Values estimated by a neural network for possibly hypothetical materials (not first-principles results)

ML-r2SCAN+rVV10 with HSE06 band edges predicts that the ZrO2(110) (polar orthorhombic hafnia structure)–Cu(001) interface has an electron Schottky barrier of 2.14 eV.
ML-r2SCAN+rVV10 predicts that a film of MoB2(10-14) on NbAs(001) (remark: this method failed a lab check) has an interface separation energy of 4.39 J/m².
ML-HSE06 hybrid DFT gives amorphous Si48Ta31La11Al10 oxide (remark: a learned potential made the glass) a predicted electronic gap counting tail states of 5.17 eV.
ML-r2SCAN meta-GGA predicts that In6Pd5 (space group Immm) has a predicted energy band gap of 0.00 eV.
ML-HSE06 hybrid DFT gives substitutional Pb on the Bi site in Bi4Hf3Ni4 (space group I-42m) (remark: further charges may be stable) a trap level Et − Ev (+/0) of 0.04 eV.
an ML model of an optimally tuned hybrid with spin-orbit coupling predicts that Be2CuSe4Y (space group R3m) has a predicted energy band gap of 1.97 eV.
ML-r2SCAN meta-GGA predicts that ScAs3Se6 (space group C2/c) has a static k value of 30.8.
ML-HSE06 hybrid DFT predicts that SnC6N4H8F6 (space group P21/m) has a predicted energy band gap of 4.69 eV.
ML-HSE06 + spin-orbit coupling gives a Hg0.375Cd0.625Se0.5625Te0.4375/Hg0.125Zn0.375Cd0.5Te heterostructure on a (110) CdSe0.5Te0.5 substrate (remark: this method failed a lab check) a CBO (Hg0.125Zn0.375Cd0.5Te relative to Hg0.375Cd0.625Se0.5625Te0.4375) of 0.88 eV.
ML-r2SCAN+rVV10 with HSE06 band edges predicts that the orthorhombic SrZrO3(001)/Gd2Ti2O7(110) interface, fit 2 (remark: 4f levels left out) has a VBO (SrZrO3 relative to Gd2Ti2O7) of 0.08 eV.
ML-r2SCAN meta-GGA gives Ag8Ta (space group I4/mmm) a free-carrier plasma frequency of 4.41 eV.
ML-r2SCAN meta-GGA predicts that the (111) surface of V4PdAl (space group P4/mmm) has an E_vac − EF of 4.12 eV.
ML-r2SCAN meta-GGA gives FeMg8Pd2 (space group C2/m) a predicted energy band gap of 0.00 eV.
ML-r2SCAN, quasi-harmonic to first order gives Gd3Pt4 (space group P3112) a r2SCAN-calculated average linear thermal expansivity at T = 300 K of 10.9 ppm/K.
ML-HSE06 + spin-orbit coupling gives an In0.8125Ga0.1875As0.1875P0.8125/In0.125Al0.875As heterostructure on a (001) InP substrate (remark: this method failed a lab check) a CBO (In0.125Al0.875As relative to In0.8125Ga0.1875As0.1875P0.8125) of 0.48 eV.
ML-r2SCAN meta-GGA gives In4(P2O7)3 (space group C2) an enthalpy of formation of -2.28 eV atom⁻¹.